Machine-learning estimates for possibly hypothetical materials.

With ML-r2SCAN, we obtain for Au3Zn2Ga4 [C2/m] an imaginary part of the interband dielectric function at 2 eV of 24.3. Calculations on cubic HfAl$_{4}$GaCu$_{3}$Ir [F-43m] with ML-r2SCAN yield an imaginary part of the interband dielectric function at 2 eV of 21.9.